In place of calculations or measurements, all entries below give a machine-learned model's estimate of what the named method would yield. Some random noise has been added.

The ML-estimated DFT-r2SCAN value of the segregation energy (negative when the best interface site is more stable than a site inside the semiconductor) for the Pt2Ge/Si(100) heterointerface hosting an extra Mn atom between lattice sites (remark: an idealized interface) is -1.4 eV.
At the ML-estimated DFT-r2SCAN level, the dopant segregation energy (best interface site relative to the semiconductor interior, negative if the interface is preferred) for Al on the Si sublattice in the interfacial region of ZrGe2 (C49)/SiGe(110) (remark: an idealized interface) is -0.6 eV.
The ML-estimated DFT-r2SCAN number for the interface segregation energy of one N atom in an interstitial position placed at the YPd3-on-Si(100) interface (remark: an idealized interface) is -2.26 eV.
[ML-estimated DFT-r2SCAN] The segregation energy (dopant energy at the best interface site minus that inside the semiconductor) for an extra Li atom between lattice sites at the Si(111) face beneath a layer of Lu3Si5 (remark: an idealized interface) is -0.52 eV.
In this work, the segregation energy (negative when the best interface site is more stable than a site inside the semiconductor) for a single vanadium interstitial in the interfacial region of V5Si3/SiGe(110) (remark: an idealized interface) at the ML-estimated DFT-r2SCAN level is -3.03 eV.
With exchange and correlation described by ML-estimated DFT-r2SCAN, the segregation energy (dopant energy at the best interface site minus that inside the semiconductor) for the Ti2N/Si(100) interface with the B-on-Si substitution (remark: an idealized interface) is -0.95 eV.
For the Ta interstitial in the interfacial region of Al/Si(110) (remark: an idealized interface), the segregation energy (energy change on moving the dopant from inside the semiconductor to its most stable interface site) expected from ML-estimated DFT-r2SCAN is -2.2 eV.
Result for a single Sb atom replacing Ge at the boundary between Ge(111) and a film of Hf5Ge3 (remark: an idealized interface), ML-estimated DFT-r2SCAN level, segregation energy (energy change on moving the dopant from inside the semiconductor to its most stable interface site): -0.8 eV.
Result for an extra C atom between lattice sites at the interface of Ge(111) with an overlayer of Zr5Ge3 (remark: an idealized interface), ML-estimated DFT-r2SCAN level, segregation energy per atom (most stable interface position minus a position inside the semiconductor): about -6.7 eV.
For interstitial Al located at the Ge(110)/ZrVSi boundary (remark: an idealized interface), ML-estimated DFT-r2SCAN gives the segregation energy as -3.1 eV.
The ML-estimated DFT-r2SCAN functional places the bulk-to-interface segregation energy for the P_Si substitutional defect at the interface between ZrH and Si(110) (remark: an idealized interface) at -1.26 eV.
The ML-estimated DFT-r2SCAN interfacial segregation energy for a substitutional Be atom in the interfacial region of Hf5Si3/Si(111) (remark: an idealized interface) is about -1.74 eV.
For a system consisting of C on the Si sublattice at the interface between Mo and Si(110) (remark: an idealized interface), the ML-estimated DFT-r2SCAN segregation energy (best interface site versus semiconductor bulk, negative values favour pile-up) is about -0.8 eV.
For one Hf atom in an interstitial position where V3B2 (relaxed from COD 1510850) meets Si(100) (remark: an idealized interface), ML-estimated DFT-r2SCAN gives the minimum segregation energy (interface minus semiconductor interior, at the most favourable site) as -2.6 eV.
The ML-estimated DFT-r2SCAN number for the best-site segregation energy (interface minus semiconductor interior) of Rh on Ge(110) with an extra vanadium atom between lattice sites at the interface (remark: an idealized interface) is about -3.8 eV.
The segregation energy (final minus initial energy as the dopant leaves the semiconductor interior for the best interface site) that ML-estimated DFT-r2SCAN assigns to Sn at a site normally held by Si at the interface between VRh3 and Si(111) (remark: an idealized interface) is -0.5 eV.
In this work, the interface segregation energy (lowest-energy interface site minus semiconductor bulk site) for a single Mo interstitial placed at the Cd-on-Si(110) interface (remark: an idealized interface) at the ML-estimated DFT-r2SCAN level is about -0.88 eV.
